# Properties predicted by machine learning for real and hypothetical materials (not simulated directly)

We ran ML-DFT-r2SCAN on Al₈CaBa₃Si₄Ge₄ in Pm and found that its enthalpy of formation is -0.37 eV per atom.
When SrSeSiO₅ in P6₃/mmc is calculated with ML-r2SCAN+U, the estimated energy gap is 4.19 eV.
We ran ML-r2SCAN+rVV10 on a-(HfO₂)₀.₅₇(ZrO₂)₀.₃₅(ZnO)₀.₀₈ (remark: a learned potential made the glass) and found that its Young modulus is 143 GPa.
When Ag(111) on CaTiO3(100) (orthorhombic perovskite structure) is calculated with ML-r2SCAN+rVV10 with HSE06 band edges, the barrier height ΦBn is 0.29 eV.